{"compound": "CaI2", "space_group": "No. 186", "method": "ML-r2SCAN+rVV10 shifted to the HSE06 gap", "Vd": 25.2}
{"compound": "LiNbSiO5", "space_group": "No. 15", "method": "ML-r2SCAN shifted to the HSE06 gap", "Vd": 27.1}
{"compound": "Sb4N4F8", "space_group": "No. 14", "method": "ML-r2SCAN+rVV10 shifted to the HSE06 gap", "Vd": 27.9}
{"compound": "Fr2Ba2WS6", "space_group": "No. 12", "method": "ML-r2SCAN shifted to the HSE06 gap", "Vd": 6.10}